* InMo in P-42_1m: ML-DFT-r2SCAN modulus of rigidity 57 GPa
* B3Br3S3 in P6_3/m, (0001) face: ML-r2SCAN+rVV10 surface energy 0.10 J/m2
* La0.5Bi0.5Al0.25Sc0.75O3/NaSbO3 on AgNbO3(001): an ML model of a dielectric-dependent hybrid + spin-orbit coupling (remark: this method failed a lab check) conduction-band offset (NaSbO3 minus La0.5Bi0.5Al0.25Sc0.75O3) -2.05 eV
* Ga2HgN4Si in I-42m: ML-r2SCAN+rVV10, quasi-harmonic to first order r2SCAN-calculated average linear thermal expansivity at T = 300 K 4.2 ppm/°C
* BeP2 in C2/c, (110) face: ML-DFT-r2SCAN surface energy 1.06 J/m2
* Mg2GeS4 in Pnma, interstitial Ge, in the growth that favours it most: ML-r2SCAN with HSE06 band edges (remark: further charges may be stable) defect formation energy at mid-gap 2.57 eV
* In4Mg2Sr3 in C2/m: ML-DFT-r2SCAN estimated band gap Eg 0.00 eV
* cubic C(110) on top of trigonal SrMg2As2(10-11): ML-r2SCAN+rVV10 with HSE06 band edges valence-band offset (C minus SrMg2As2) -0.95 eV
* Mo7Zn in R-3m, (10-17) face: ML-DFT-r2SCAN WF 4.33 eV
* film of tetragonal CuMnAs(001) on cubic Ag2O(100): ML-r2SCAN+rVV10 (remark: this method failed a lab check) work of separation W_sep 3.25 J/m2
* amorphous SiO2/HfO2 with a mixed-oxide dipole layer (75% In, 25% Tl): ML-DFT-r2SCAN (remark: a learned potential made the glass; this method failed a lab check; the HfO2 is largely crystalline) change in threshold voltage -0.507 V
* film of hexagonal YbSi2(11-21) on rhombohedral Gd2O3(01-12): ML-r2SCAN+rVV10 (remark: this method failed a lab check) work of separation W_sep 1.33 J/m2